ML-r2SCAN with hybrid band edges gives amorphous Ho0.9Ca0.1O1.45 on 4H-SiC (remark: a learned potential made the glass; this method failed a lab check; 4f levels left out) a conduction-band offset ΔE_c (barrier for electrons) of -0.3 eV.
ML-HSE06 + SOC gives In0.625Al0.375P/InAs0.6875P0.3125 on AlAs0.25Sb0.75(001) (remark: this method failed a lab check) a conduction band offset ΔE_c (positive if lower in the first layer) of -0.7 eV.
ML-hybrid DFT (HSE06) gives Lu2Nb2Se2S (space group Pbcm) a predicted E_gap of 0.0 eV.
ML-DFT (r2SCAN) predicts that VBi2AsO7 (space group P-1) has a mean κ_lat at 300 K with no phonon–isotope scattering (r2SCAN phonon BTE) of 1.4 W/(m K).
ML-DFT (r2SCAN) predicts that TeInSn (space group P63/mmc) has a rigidity modulus of 12 GPa.
ML-r2SCAN with HSE06 band edges gives the Ga_i defect in LiGaSe2 (space group I-42d) (remark: further charges may be stable) a (+/0) CTL above the VBM of 2.8 eV.
ML-r2SCAN on a learned potential's paths gives Mo vacancy hopping in Mo5Ga2N3 (space group R-3m) (path: the easiest) an E_m of 2.7 eV.
ML-DFT (r2SCAN) gives C8H8ClNO2 (space group P21) a predicted E_gap of 3.4 eV.
ML-DFT (r2SCAN) predicts that LiTlZnSe2 (space group C2/m) has a rigidity modulus of 12 GPa.
ML-r2SCAN+rVV10 with HSE06 band edges gives Pb(111)/LiTaO3(10−10) a Schottky barrier height for electrons of 1.1 eV.
ML-DFT (PBEsol) gives PdInGa3 (100) (space group P21/m) a work function φ of 4.3 eV.
ML-DFT (r2SCAN) predicts that amorphous Fe54Co17W16B13 (remark: a learned potential made the glass; the modulus is about 15% above a fully relaxed glass's) has a Young's modulus of 175 GPa.
ML-DFT (r2SCAN) gives a neutral Sn vacancy in Fr6Cd3Sn4Ru (space group P-1) (Sn-rich) a formation enthalpy of 1.5 eV.
ML-r2SCAN+rVV10 with HSE06 band edges gives Na vacancy in Na3La2InSe6 (space group C2/m) (in the growth that favours it most) (remark: further charges may be stable) a formation energy with the Fermi level at midgap of 0.6 eV.
ML-DFT (r2SCAN) gives Ti4P3 on α-Ga2O3(0001) an areal energy density of the interface of -2.3 J/m2.
ML-r2SCAN+D3 gives amorphous Te63Si23Ga14 (remark: a learned potential made the glass) a predicted band gap E_g excluding band-tail states of 1.3 eV.
ML-DFT (r2SCAN) gives the a-HfSiO4/crystalline Ir3Al interface (remark: a learned potential made the glass; this method failed a lab check) a gate electrode EWF of 5.0 eV.
ML-DFT (PBEsol) gives Mg8PdAu2 (space group C2/m) a ρ(300 K) of 8 μΩ cm.
ML-DFT (r2SCAN) gives the V_Ag^{×} defect in Mg2AgBi (space group P4/mmm) (Ag-rich growth conditions) a formation enthalpy of 0.1 eV.
ML-r2SCAN+rVV10 predicts that SnZr2Te4 (space group Pnnm) has a rigidity modulus of 25 GPa.
ML-DFT (r2SCAN) gives SrCuMgF6 (space group P-31c) a hole mass of 43 m_e.
ML-r2SCAN+rVV10 gives TbPdAl (space group Pm) a B_0 of 103 GPa.
ML-r2SCAN+rVV10 gives amorphous B2O3-P2O5 (molar ratio 52:48) (remark: a learned potential made the glass) a Young's modulus of 48 GPa.
ML-DFT (r2SCAN) predicts that Sr3Hg2Sn3 (space group Cmcm) has a rigidity modulus of 25 GPa.
ML-r2SCAN, averaged at 300 K, over all directions gives Cu2InAlSe2S2 (space group P-1) a direction-averaged hole mass of 1.1 m_e.
ML-DFT (r2SCAN) predicts that the Mn–Pt exchange defect in La3Mn2Pt2Si4 (space group Immm) (charge: 0) has a ΔE for site exchange of a nearby atom pair of 0.5 eV.
ML-r2SCAN+rVV10 with HSE06 band edges gives Sn(100)/LiTaO3(11−20) a Schottky barrier height for electrons of 1.0 eV.
ML-DFT (r2SCAN) gives BaAlF5 (space group P-1) (300 K) a phonon thermal conductivity of the isotopically pure crystal of 1.8 W/(m K).
ML-DFT (r2SCAN) gives the Pd impurity in Mo at T = 850 K a free energy of grain boundary segregation of -1.1 eV.
ML-r2SCAN+rVV10 gives a dilute Ga solute in C (space group P63/mmc) a solution energy referenced to the solute's elemental chemical potential of 6.9 eV.
ML-DFT (r2SCAN) predicts that Nb2O5 (space group Pbam) has a B_0 of 132 GPa.
ML-DFT (r2SCAN) gives Hf4Sc2Ta5In3B3C3 (space group C2/c) a predicted E_gap of 0.0 eV.